Estimated by a model fitted to DFT

3C-SiC, N-on-C substitution adjacent to a Nb-on-Si substitution by ML-estimated HSE06 (remark: shallow levels aren't counted) → transition level above valence band (+2/+1) 1.13 eV
sapphire (Al$_2$O$_3$), Hf-on-Al substitution adjacent to the Fe interstitial by ML-estimated HSE06 → binding energy (positive if they attract) (Hf_Al(-1) + Fe_i(0) → Hf_Al–Fe_i(-1)) 1.36 eV
monoclinic HfO$_2$, Be-on-Hf substitution adjacent to a Mg-on-Hf substitution by ML-estimated HSE06 → binding energy (positive if they attract) (between neutral defects) 1.46 eV
beta-Ga2O3 (C2/m), Cd on Ga's site next to Mg on Ga's site by ML-estimated HSE06 → binding energy (positive if they attract) (between neutral defects) 0.41 eV
monoclinic ZrO$_2$ (P2$_1$/c), Re-on-Zr substitution adjacent to a Ti-on-Zr substitution by surrogate HSE06 (remark: shallow levels aren't counted) → transition level below conduction band (+3/+2) 2.97 eV
zinc oxide (ZnO), S-on-O substitution adjacent to the Ni interstitial by ML-predicted HSE06 (remark: shallow levels aren't counted) → transition level above valence band (+2/+1) 0.98 eV
low quartz (SiO$_2$), Y-on-Si substitution adjacent to a Zr-on-Si substitution by ML-HSE06 (remark: shallow levels aren't counted) → transition level above valence band (0/-1) 2.43 eV